Machine-learning estimates, not calculations

Compound	Functional	Remark	Interfacial work of separation [J m⁻²]
cubic Fe$_4$N(110) grown on orthorhombic AlInN$_2$(100) [wurtzite (11-20)]	surrogate r2SCAN+rVV10	this method failed a lab check: work of separation	3.3
cubic SrTl(110) grown on cubic TiRu(100)	surrogate r2SCAN+rVV10	-	2.5
P-6m2 ZrTe(10-10) on P4/mmm BaNb7O9(001)	surrogate r2SCAN+rVV10	-	0.8
tetragonal YSi$_2$(001) grown on cubic AgCl(100)	surrogate r2SCAN+rVV10	this method failed a lab check: work of separation	1.2
Im-3m Na(110) on R-3m PtCoO2(0001)	surrogate r2SCAN+rVV10	-	3.4
tetragonal TaAs(103) grown on cubic HfRu(111)	surrogate r2SCAN+rVV10	-	3.4
cubic BaSnO$_3$(100) grown on cubic CoO(100)	surrogate r2SCAN+rVV10	-	2.7
P63/mmc AlTi4N3(0001) on Fm-3m SrF2(110)	surrogate r2SCAN+rVV10	this method failed a lab check: work of separation	0.6
tetragonal dihafnium silicide (001)/cubic potassium hexachloroplatinate (100)	surrogate r2SCAN+rVV10	this method failed a lab check: work of separation	2.2
tetragonal YSi$_2$(001) grown on orthorhombic GaO$_2$H(100)	surrogate r2SCAN+rVV10	this method failed a lab check: work of separation	0.4
orthorhombic Ag$_3$Sn(001) grown on tetragonal LuPO$_4$(110)	surrogate r2SCAN+rVV10	this method failed a lab check: work of separation	0.4
cubic ScPt$_3$(111) grown on cubic YP(100)	surrogate r2SCAN+rVV10	-	2.2
cubic AuZn(110) grown on rhombohedral Ti$_5$Al$_2$C$_3$(0001)	surrogate r2SCAN+rVV10	-	3.8
R-3 BaSnF6(01-12) on P2/c MgWO4(110)	surrogate r2SCAN+rVV10	-	1.3
body-centered cubic Mo(110) grown on cubic LuMg(100)	surrogate r2SCAN+rVV10	-	3.4
rhombohedral Bi$_2$Se$_3$(0001) grown on t-HfO$_2$(100)	surrogate r2SCAN+rVV10	-	0.5
tetragonal PdHg(101) grown on α-GaF$_3$(10$\bar{1}$4)	surrogate r2SCAN+rVV10	this method failed a lab check: work of separation	0.6
trigonal Ni$_2$In$_3$(0001) grown on body-centered cubic Nb(110)	surrogate r2SCAN+rVV10	-	2.9
tetragonal TaMoN(001) grown on cubic SrTl(100)	surrogate r2SCAN+rVV10	-	1.2
face-centered cubic Au(111) grown on orthorhombic SrSn(111)	surrogate r2SCAN+rVV10	-	1.9
cubic Nb$_3$Ge(111) grown on trigonal SrMg$_2$Sb$_2$(0001)	surrogate r2SCAN+rVV10	this method failed a lab check: work of separation	1.8
D03 LaMg$_3$(100) grown on α-Co$_2$Si(001)	surrogate r2SCAN+rVV10	-	3.1
delafossite PtCoO$_2$(01$\bar{1}$2) grown on orthorhombic KCuO$_2$(110)	surrogate r2SCAN+rVV10	this method failed a lab check: work of separation	0.9
cubic AuZn(110) grown on tetragonal InGaSb$_2$(100) [zincblende (110)]	surrogate r2SCAN+rVV10	this method failed a lab check: work of separation	1.2